Estimates, from a fitted model

For each compound: ML-estimated band gap [electron volts]; ML-estimated volume per atom [Å³]; ML-estimated incompressibility [GPa]
Fd-3m CdFe2S4 is 0.9 20 63
Mn3Ga2Hg3Ir3O21 is 0.8 12.1 128
SrCd3Se4 is 2.1 27 46.6
GeClO is 4.4 21 16.2
LiSb3(DyO3)4 is 3.7 13.7 106
CsAg2As3Se6 (#14) is 1.7 27 19.4
K0.95Na0.05TaO3 is 3.6 12.8 189
Ca2La2O5 is 5.3 15.6 108
Mg0.97Nb2O9Pb3Zn0.03 is 3.5 13.4 103
SrHgSe2 is 1.6 28 39.6
Ge2Sb2Te1.99S0.01Se3 is 0.73 27 41.7
Al2FeSe4 is 1.9 23 40.6
AsH8N4Cl is 4.9 10.3 17.1
Ba0.88Y0.12TiO3 is 3.3 12.9 125
YAgIrO4 is 0.74 12.9 148
YZnAsO0.7S0.3 is 1.8 18.5 82
Zn0.986Te0.755Sb0.2383Sn0.0207 is 1.5 28 50.0
CZn2N2 is 3.4 13.9 73
Si0.56Ge0.44 is 1.0 21 87
Ni0.1Mg4.9V2O10 is 3.0 10.8 123
Ag5C5.5Sr0.5S6 is 2.5 18.6 28.2
LaBiSbClO4 is 2.2 17.2 72
Zn0.88Co0.12O is 3.2 11.9 144
Zn3NiO4 is 3.4 10.0 170
Cu13As6Br9Cl is 1.7 21 38.5
Nb1.94Os0.06O5 is 3.0 14.2 145
BaNd0.9Ce0.1Sn2S6 is 1.3 24 53
Cs2Hg2CoBr8 is 2.8 34 14.3
EuCeAgSe3 is 1.8 26 49.8
NaKPbSe0.2Te0.8O3 is 2.5 20 29.1
Ni0.03TePb0.97 is 0.30 33 40.7
RbZn4Ga5Se12 is 2.4 25 37.1